crystal; method; remark; conduction band offset of the second layer with respect to the first layer [eV]
PbTi₀.₇₅Hf₀.₂₅O₃/NaSbO₃ interface on a (001) AgNbO₃ substrate; an ML model of a dielectric-dependent hybrid + SOC; this method failed a lab check; -1.18
Ag₀.₅K₀.₅NbO₃/SrSnO₃ interface on a (001) BiScO₃ substrate; an ML model of a dielectric-dependent hybrid + SOC; this method failed a lab check; 0.69
BiGaO₃/PbZrO₃ interface on a (001) BaTi₀.₇₅Ge₀.₂₅O₃ substrate; an ML model of a dielectric-dependent hybrid + SOC; this method failed a lab check; 0.20
β-In₀.₅Al₁.₅O₃/β-Al₁.₂₅In₀.₂₅Ga₀.₅O₃ interface on a (010) β-In₀.₂₅Ga₁.₇₅O₃ substrate; an ML model of a dielectric-dependent hybrid + SOC; this method failed a lab check; -0.10